# Neural-network predictions (not calculations)

ML-r²SCAN+rVV10 predicts that Ag(111)/monolayer WS$_2$ has a work of adhesion W$_{adh}$ for rigid separation of 0.63 J/m^2.
ML-r²SCAN+rVV10 gives Td-WTe$_2$/monolayer PdSe$_2$ a work of adhesion W$_{adh}$ for rigid separation of 0.28 J/m^2.
ML-r²SCAN+rVV10 predicts that TaN(100)/monolayer WSi$_2$N$_4$ has a work of adhesion W$_{adh}$ for rigid separation of 0.76 J/m^2.
ML-r²SCAN+rVV10 gives NbS$_2$/monolayer GaSe a work of adhesion W$_{adh}$ for rigid separation of 0.27 J/m^2.
ML-r²SCAN+rVV10 predicts that Hf(0001)/monolayer SnS has a work of adhesion W$_{adh}$ for rigid separation of 4.50 J/m^2.
ML-r²SCAN+rVV10 gives CoSi$_2$(111)/monolayer ZrS$_3$ a work of adhesion W$_{adh}$ for rigid separation of 0.32 J/m^2.
ML-r²SCAN+rVV10 predicts that monolayer MoTe2 on NbSe2 has a work of adhesion W$_{adh}$ for rigid separation of 0.35 J/m^2.
ML-r²SCAN+rVV10 predicts that Mg(10-10)/monolayer GeS has a work of adhesion W$_{adh}$ for rigid separation of 0.78 J/m^2.
ML-r²SCAN+rVV10 gives PdBi$_2$/monolayer MoSSe (S side down) a work of adhesion W$_{adh}$ for rigid separation of 0.40 J/m^2.
ML-r²SCAN+rVV10 gives monolayer HfSe2 on Pt(110) a work of adhesion W$_{adh}$ for rigid separation of 1.48 J/m^2.
ML-r²SCAN+rVV10 gives monolayer antimonene on Ru(10-11) a work of adhesion W$_{adh}$ for rigid separation of 2.75 J/m^2.
ML-r²SCAN+rVV10 predicts that VS$_2$/monolayer h-BN has a work of adhesion W$_{adh}$ for rigid separation of 0.29 J/m^2.
ML-r²SCAN+rVV10 predicts that NiSi$_2$(110)/monolayer PdSe$_2$ has a work of adhesion W$_{adh}$ for rigid separation of 1.46 J/m^2.
ML-r²SCAN+rVV10 predicts that In(101)/monolayer SnO has a work of adhesion W$_{adh}$ for rigid separation of 0.37 J/m^2.
ML-r²SCAN+rVV10 predicts that Ir(100)/monolayer antimonene has a work of adhesion W$_{adh}$ for rigid separation of 2.55 J/m^2.
ML-r²SCAN+rVV10 gives monolayer GaTe on Fe(110) a work of adhesion W$_{adh}$ for rigid separation of 1.20 J/m^2.